# Neural-network predictions for real and hypothetical materials (not first-principles results)

Task: estimate the ML-r2SCAN meta-GGA result for TiNiRuCa (Pmmm).
Answer: bulk modulus 110 GPa

Task: estimate the ML-HSE06 hybrid DFT result for Cu$_4$MoO$_5$ (I$\bar{4}$).
Answer: predicted band gap 1.44 eV

Q: What does ML-r2SCAN+D3 give for glassy As$_{12}$Ge$_{29}$S$_{34}$Si$_{25}$ (remark: a learned potential made the glass)?
A: The predicted gap without tail states is 1.56 eV.

Task: estimate the ML-r2SCAN+rVV10 result for an isolated Ti solute atom in arsenic (R$\bar{3}$m).
Answer: heat of solution from its element -0.27 eV

Task: estimate the ML-r2SCAN meta-GGA result for one copper and one indium atom with their lattice sites swapped in Sc$_6$Cu$_2$In (Amm2) (charge: 0).
Answer: energy to exchange two nearby atoms 0.35 eV

Task: estimate the ML-r2SCAN meta-GGA result for Al$_6$Re$_{11}$Ru (P312).
Answer: predicted band gap 0.00 eV

Task: estimate the ML-r2SCAN, quasi-harmonic to first order result for Nb$_4$InSnC$_2$ (P$\bar{6}$m2).
Answer: mean linear thermal expansion at 300 K by r2SCAN 7.4 10⁻⁶/K

Task: estimate the ML-r2SCAN+rVV10 result for glassy Sn$_{0.61}$Zr$_{0.29}$Zn$_{0.1}$O$_{1.9}$ (remark: a learned potential made the glass).
Answer: density 6.16 g/cm³

Q: What does ML-r2SCAN+rVV10 give for the tetragonal MnPd(001)/orthorhombic Ca$_2$Si(100) interface (remark: this method failed a lab check)?
A: The work of separation is 2.01 J/m².

Q: What does ML-r2SCAN+rVV10 with HSE06 band edges give for a hexagonal Cr$_2$AlC(0001)/spinel Co$_3$O$_4$(100) stack (remark: this method failed a lab check)?
A: The electron barrier is 1.52 eV.

Q: What does ML-r2SCAN+rVV10 give for glassy Si$_{0.55}$Zr$_{0.45}$O$_2$ (remark: a learned potential made the glass)?
A: The formation energy is -3.24 eV/atom.

Q: What does ML-r2SCAN+rVV10 give for Ta$_4$Ni$_{20}$Po$_3$TeSe$_4$ (Amm2)?
A: The energy of formation is -0.31 eV per atom.

Task: estimate the ML model of the study of adsorption in HSE06+D4 (starting from r2SCAN's structures) result for the (110) surface of CdSnP2 (I-42d).
Answer: adsorption energy of CO by HSE06+D4 -0.43 eV

Q: What does ML-r2SCAN with hybrid band edges give for the amorphous La$_{0.9}$Ca$_{0.1}$O$_{1.45}$–InGaAs$_2$ interface (remark: a learned potential made the glass; this method failed a lab check)?
A: The electron barrier is 2.69 eV.

Task: estimate the ML-r2SCAN meta-GGA result for Al$_2$ZnGa$_2$Au$_3$ (Cmc2$_1$).
Answer: plasma frequency 5.49 eV

Q: What does ML-r2SCAN meta-GGA give for the (0001) facet of Ti$_7$SnO (P3m1)?
A: The work function is 4.30 eV.

Task: estimate the ML-r2SCAN+U result for ReWO$_4$ (R3m).
Answer: plasma frequency 2.05 eV

Task: estimate the ML-r2SCAN meta-GGA result for TaCrRh$_6$ (P4/mmm).
Answer: energy of formation -0.37 eV per atom

Q: What does ML-r2SCAN meta-GGA give for melilite-type Y$_2$Be$_2$GeO$_7$?
A: The static permittivity is 11.8.

Q: What does ML-HSE06 hybrid DFT give for Eu$_2$Ge$_{14}$H$_4$IBr$_{13}$ (I$\bar{4}$2m)?
A: The predicted band gap is 1.47 eV.

Q: What does ML-r2SCAN meta-GGA give for Ra$_3$CuO$_4$ (Pm$\bar{3}$m)?
A: The mean electron mass is 1.14 electron masses.

Task: estimate the ML-DFT (PBEsol) result for the (100) facet of Au$_2$ZnGa (C2/c).
Answer: surface energy 0.84 J/m²

Task: estimate the ML-r2SCAN+rVV10 result for vanadium(III) oxyfluoride (Pmmn).
Answer: energy of formation -2.94 eV per atom

Q: What does ML-r2SCAN meta-GGA give for the (310) facet of Th$_3$Sc$_2$C (P4$_1$32)?
A: The work function is 3.09 eV.

Task: estimate the ML-r2SCAN+rVV10 result for TiMn$_6$V$_3$Te$_{18}$ (P2/m).
Answer: bulk modulus 37.1 GPa

Task: estimate the ML-r2SCAN+rVV10 result for a TiN(100) contact to single-layer WSe$_2$.
Answer: unrelaxed work of separation 0.64 J/m²

Task: estimate the ML-r2SCAN meta-GGA result for Cl in Al at 650 K.
Answer: free energy of segregation to grain boundaries -1.41 eV

Task: estimate the ML-r2SCAN meta-GGA result for the (111) facet of TmH$_3$C (Pm$\bar{3}$m).
Answer: work function 3.31 eV

Task: estimate the ML model of a dielectric-dependent hybrid + spin-orbit coupling result for a KNbO$_3$/YIn$_{0.5}$Lu$_{0.5}$O$_3$ heterostructure, strained to K$_{0.5}$Ag$_{0.5}$NbO$_3$ (001) (remark: this method failed a lab check).
Answer: hole barrier from the first layer into the second -0.17 eV

Task: estimate the ML-r2SCAN+rVV10 result for the (101) facet of Ta$_5$AsSb$_2$ (I4/mcm).
Answer: work function 4.22 eV

Q: What does ML-r2SCAN+rVV10 give for glassy Zn$_{0.39}$Sn$_{0.23}$Hf$_{0.2}$Ga$_{0.18}$O$_{1.52}$ (remark: a learned potential made the glass)?
A: The formation energy is -2.19 eV/atom.

Q: What does ML-r2SCAN with HSE06 band edges give for Ir2Si on H-terminated diamond(001) (remark: this method failed a lab check)?
A: The electron barrier is 4.91 eV.